About these data: all values are estimated by a machine-learned model of the named method and are neither calculated nor measured. Some random noise has been added.

Applied to a substitutional C atom at an interface site in the TiPt3 (relaxed from COD 1539263)/Si(001) stack (remark: an idealized interface), ML-predicted r2SCAN gives the segregation energy (negative when the best interface site is more stable than a site inside the semiconductor) as -0.7 eV.
With ML-predicted r2SCAN, the energy of segregation (dopant at the optimal interface site minus dopant in the semiconductor) for Co at an interstitial site at the plane of contact between Er and Si(001) (remark: an idealized interface) is about -2.7 eV.
Entry for the Fe_i defect at the interface of Si(001) with an overlayer of amorphous Zr0.9Y0.1O1.95 (remark: an idealized interface; a learned potential made the glass): ML-predicted r2SCAN interface segregation energy = 0.2 eV.
For the bulk-to-interface segregation energy for Mo at an interstitial site at the interface of Si(001) with an overlayer of VH2 (relaxed from COD 1538936) (remark: an idealized interface), the ML-predicted r2SCAN value is about -2.19 eV.
The table lists the ML-predicted r2SCAN segregation energy (best interface site versus semiconductor bulk, negative values favour pile-up) for an extra Ru atom between lattice sites located at the Ge(001)/amorphous Lu2O3 boundary (remark: an idealized interface; a learned potential made the glass) as -0.26 eV.
For the interfacial segregation energy (energy at the preferred interface site, taking the semiconductor interior as zero) for an interstitial F atom at the interface that Ge(110) forms with ZrSi (remark: an idealized interface), the ML-predicted r2SCAN value is -1.5 eV.
Evaluating the segregation energy (energy change on moving the dopant from inside the semiconductor to its most stable interface site) for one Ta atom in an interstitial position at the plane of contact between AuSn (relaxed from COD 1510301) and Si(001) (remark: an idealized interface) with ML-predicted r2SCAN gives about -1.71 eV.
Note that the ML-predicted r2SCAN segregation energy per dopant atom for the NiGa/Ge(001) heterointerface hosting substitutional As (remark: an idealized interface) is about -1.4 eV.
In ML-predicted r2SCAN, the segregation energy (energy change on moving the dopant from inside the semiconductor to its most stable interface site) associated with interstitial Mo at the boundary between Si(110) and a film of La (remark: an idealized interface) is about -2.0 eV.
System: an extra Mn atom between lattice sites at the interface that Ge(110) forms with ZrGe (remark: an idealized interface); functional: ML-predicted r2SCAN; best-site segregation energy (interface minus semiconductor interior): -2.5 eV.
In the ML-predicted r2SCAN description of a single N atom replacing Si sitting between the IrO2 film and the SiGe(001) surface (remark: an idealized interface), the best-site segregation energy is about -2.2 eV.
